Machine-learning estimates, not calculations

diamond cubic Si (Fd-3m), Al_Si-Bi_Si pair
functional: ML-estimated HSE06
Fermi-level-dependent binding energy at the conduction band's bottom: 0.64 eV